{"formula": "In0.5Al0.0625Ga0.4375As/In0.375Al0.625As on AlP0.3125Sb0.6875(001)", "xc": "ML-HSE06 + spin-orbit coupling", "remark": "this method failed a lab check", "conduction-band edge of In0.375Al0.625As above that of In0.5Al0.0625Ga0.4375As [eV]": 0.62}
{"formula": "Ga2OsV", "sg": "P4/mmm", "xc": "ML-r2SCAN meta-GGA", "intraband plasma frequency [eV]": 4.18}
{"formula": "magnesium in silver at 600 K", "xc": "ML-r2SCAN meta-GGA", "GB segregation free energy [eV]": -0.14}
{"formula": "Mg3Hf/amorphous zirconia interface, with 4.5 interfacial O atoms per nm²", "xc": "ML-r2SCAN meta-GGA", "remark": "a learned potential made the glass; this method failed a lab check", "EWF [eV]": 3.46}
{"formula": "hexagonal Ta2GaC(0001)/cubic dysprosium dihydride (111)", "xc": "ML-r²SCAN+rVV10", "remark": "this method failed a lab check", "interface separation energy [J m-2]": 2.75}
{"formula": "Cu6O7 (104) surface", "sg": "P-1", "xc": "ML-RPBE", "energy of hydrogen adsorption with the revised Perdew–Burke–Ernzerhof (RPBE) functional [eV]": -1.45}
{"formula": "ZnMgS2", "sg": "R3m", "case": "vacancy-mediated Mg self-diffusion, ion charge: 2, path: the easiest", "xc": "ML-r²SCAN+rVV10 on a learned potential's paths", "migration barrier E_m [eV]": 0.84}
{"formula": "scheelite hafnium germanate", "xc": "ML-r2SCAN meta-GGA", "α_V/3 at room temperature [×10⁻⁶ K⁻¹]": 4.7}
{"formula": "Ni3Zr", "sg": "R3m", "xc": "ML-r2SCAN meta-GGA", "α_V/3 at room temperature [×10⁻⁶ K⁻¹]": 10.0}
{"formula": "a-SiO2/a-HfO2 (oxide layer: 75% Gd + 25% W)", "xc": "ML-r2SCAN meta-GGA", "remark": "a learned potential made the glass; this method failed a lab check; the HfO2 is largely crystalline", "threshold-voltage change (ΔV_TH) [V]": -0.310}
{"formula": "Ru8Gd8Na5K5O32F2", "sg": "Cm", "xc": "ML-r2SCAN meta-GGA", "shear modulus G [GPa]": 47.3}
{"formula": "amorphous 52Sc2O3-22La2O3-22Al2O3-4Ga2O3 (mol%)", "xc": "ML-r2SCAN meta-GGA", "remark": "a learned potential made the glass", "energy of formation per atom [eV/atom]": -3.44}
{"formula": "Tl2Sn2Se5", "sg": "C2/c", "xc": "ML-r²SCAN and r²SCAN+rVV10", "static relative permittivity": 21.0}
{"formula": "C12H18Al2Cl6Se2", "sg": "C2/c", "case": "H vacancy defect", "xc": "ML-HSE06 hybrid DFT", "remark": "further charges may be stable", "(+1/0) thermodynamic transition level above the valence band edge [eV]": 0.30}
{"formula": "gallium nitride (10-10) contacted by Nb3In", "xc": "ML-r2SCAN meta-GGA", "interfacial energy σ [J m-2]": 1.00}
{"formula": "sulfur in copper at 750 K", "xc": "ML-r2SCAN meta-GGA", "GB segregation free energy [eV]": -0.95}